Output of a DFT surrogate (not simulated directly):

Q: What does ML-r²SCAN+rVV10 give for CuTeAsSe in Pnma (remark: without LO-TO splitting)?
A: The highest zone-center phonon is 232 cm⁻¹.

Task: estimate the ML-r2SCAN meta-GGA result for antiperovskite Mg$_3$BiN (remark: without LO-TO splitting).
Answer: highest zone-center phonon 419 cm⁻¹

Task: estimate the ML-HSE06 hybrid DFT result for Np4Ta3SbO20 in Amm2 (remark: without LO-TO splitting).
Answer: highest zone-center phonon 938 cm⁻¹

Task: estimate the ML-r2SCAN meta-GGA result for Cs$_2$SeF$_6$ in P$\bar{3}$m1, no. 164 (remark: without LO-TO splitting).
Answer: highest zone-center phonon 528 cm⁻¹

Q: What does ML-r²SCAN+rVV10 give for Ca$_3$Lu$_4$Zr$_2$Sn$_3$Te$_{16}$ in P2$_1$/c, no. 14 (remark: without LO-TO splitting)?
A: The highest zone-center phonon is 209 cm⁻¹.

Q: What does ML-PBEsol+U give for CuMoO$_4$ in P$\bar{1}$, no. 2 (remark: without LO-TO splitting)?
A: The highest zone-center phonon is 906 cm⁻¹.

Task: estimate the ML-r2SCAN meta-GGA result for Nb$_2$Co$_2$GaSb in I$\bar{4}$2d, no. 122 (remark: without LO-TO splitting).
Answer: highest zone-center phonon 292 cm⁻¹

Task: estimate the ML-r2SCAN meta-GGA result for ScIn(PS4)2 in I-4m2 (remark: without LO-TO splitting).
Answer: highest zone-center phonon 601 cm⁻¹

Task: estimate the ML-r²SCAN+U result for Bi$_2$ZnVO$_6$ in Cm, no. 8 (remark: without LO-TO splitting).
Answer: highest zone-center phonon 754 cm⁻¹

Task: estimate the ML-r2SCAN meta-GGA result for Ga$_2$AlCrO$_6$ in C2/c, no. 15 (remark: without LO-TO splitting).
Answer: highest zone-center phonon 783 cm⁻¹

Q: What does ML-r2SCAN meta-GGA give for Ca$_3$SeO$_6$ in R$\bar{3}$, no. 148 (remark: without LO-TO splitting)?
A: The highest zone-center phonon is 720 cm⁻¹.

Q: What does ML-r²SCAN+rVV10 give for YInTe$_3$ in P2$_1$/m, no. 11 (remark: without LO-TO splitting)?
A: The highest zone-center phonon is 204 cm⁻¹.

Q: What does ML-r2SCAN meta-GGA give for Mg2Zn2B2S7 in P-4m2 (remark: without LO-TO splitting)?
A: The highest zone-center phonon is 704 cm⁻¹.

Task: estimate the ML-r2SCAN meta-GGA result for TbAgTe$_2$O$_8$ in I$\bar{4}$, no. 82 (remark: without LO-TO splitting).
Answer: highest zone-center phonon 761 cm⁻¹

Task: estimate the ML-r²SCAN+U result for Sr$_{13}$Fe$_{13}$Se$_{14}$O$_{14}$ in Pmn2$_1$, no. 31 (remark: without LO-TO splitting).
Answer: highest zone-center phonon 625 cm⁻¹

Q: What does ML-r2SCAN meta-GGA give for Mg2SrWO6 in P21 (remark: without LO-TO splitting)?
A: The highest zone-center phonon is 850 cm⁻¹.

Task: estimate the ML-PBEsol+U result for B$_2$CuZrS$_6$ in C2/m, no. 12 (remark: without LO-TO splitting).
Answer: highest zone-center phonon 803 cm⁻¹

Task: estimate the ML-r²SCAN+rVV10 result for CaMnTe$_2$ in P$\bar{3}$m1, no. 164 (remark: without LO-TO splitting).
Answer: highest zone-center phonon 206 cm⁻¹

Task: estimate the ML-r2SCAN meta-GGA result for Mg2GeS4 in I-42m (remark: without LO-TO splitting).
Answer: highest zone-center phonon 393 cm⁻¹

Task: estimate the ML-r²SCAN+U result for BaFe$_3$(VO$_4$)$_3$ in Imma, no. 74 (remark: without LO-TO splitting).
Answer: highest zone-center phonon 874 cm⁻¹

Task: estimate the ML-r2SCAN meta-GGA result for Ca3Al2Si3O12 in Ia-3d (remark: without LO-TO splitting).
Answer: highest zone-center phonon 985 cm⁻¹

Task: estimate the ML-r2SCAN meta-GGA result for Ag$_2$GaBS$_4$ in I$\bar{4}$, no. 82 (remark: without LO-TO splitting).
Answer: highest zone-center phonon 585 cm⁻¹

Q: What does ML-r2SCAN meta-GGA give for Cr$_2$TiS$_4$ in C2/m, no. 12 (remark: without LO-TO splitting)?
A: The highest zone-center phonon is 371 cm⁻¹.

Task: estimate the ML-r²SCAN+rVV10 result for BaSrCaAs in F-43m (remark: without LO-TO splitting).
Answer: highest zone-center phonon 141 cm⁻¹